Machine-learning estimates, not calculations

estimated r2SCAN+rVV10 predicts that tetragonal chromium dioxide (100) grown on t-ZrO2(001) (remark: this method failed a lab check: work of separation) has a work of interfacial separation of 2.05 J/m².

estimated r2SCAN+rVV10 gives orthorhombic strontium zinc oxide (001) grown on α-CaF2(111) a work of interfacial separation of 1.36 J/m².

estimated r2SCAN+rVV10 predicts that orthorhombic chrome carbide (100) grown on hexagonal niobium diboride (0001) has a work of interfacial separation of 5.36 J/m².

estimated r2SCAN+rVV10 gives Ir(001) on CoSi2(111) (fluorite structure) (remark: this method has passed no lab check, and failed one on pairs that react) a work of separation (WoS) of 4.92 J/m².

estimated r2SCAN+rVV10 predicts that Pm-3m CuAu3(100) on Pnma SrSnO3(010) (remark: this method failed a lab check: work of separation) has a work of interfacial separation of 1.55 J/m².

estimated r2SCAN+rVV10 predicts that orthorhombic copper germanium telluride (121) grown on cubic ZrMo2(111) has a work of interfacial separation of 3.31 J/m².

estimated r2SCAN+rVV10 predicts that cubic HoTl(100) grown on cubic zinc gallate (100) (remark: this method failed a lab check: work of separation) has a work of interfacial separation of 4.22 J/m².

estimated r2SCAN+rVV10 gives hexagonal thulium(10-10) grown on hexagonal gallium nitride (11-20) (remark: this method failed a lab check: work of separation) a work of interfacial separation of 3.19 J/m².

estimated r2SCAN+rVV10 gives P42/mnm MgSb2O6(001) on R-3m KLaTe2(10-14) a work of interfacial separation of 1.67 J/m².

estimated r2SCAN+rVV10 predicts that Fm-3m Pd(100) on P63/mmc Ti2AlC(0001) has a work of interfacial separation of 5.83 J/m².

estimated r2SCAN+rVV10 gives hexagonal molybdenum diselenide (0001) grown on antifluorite potassium telluride (111) a work of interfacial separation of 0.26 J/m².

estimated r2SCAN+rVV10 predicts that a strontium(111) coating on tungsten dioxide (111) (tugarinovite type) (remark: this method has passed no lab check, and failed one on pairs that react) has a work of separation (WoS) of 1.8 J/m².

estimated r2SCAN+rVV10 predicts that P63/mmc Be(10-11) on Cmcm NbB(001) has a work of interfacial separation of 3.85 J/m².

estimated r2SCAN+rVV10 predicts that cubic YNiBi(100) grown on cubic perovskite rubidium calcium fluoride (110) has a work of interfacial separation of 0.94 J/m².

estimated r2SCAN+rVV10 gives Fd-3m LuIr2(110) on P-421m BaSe3(100) (remark: this method failed a lab check: work of separation) a work of interfacial separation of 2.59 J/m².

estimated r2SCAN+rVV10 predicts that rhombohedral diyttrium carbide (10-14) grown on trigonal tantalum hemicarbide (0001) has a work of interfacial separation of 2.95 J/m².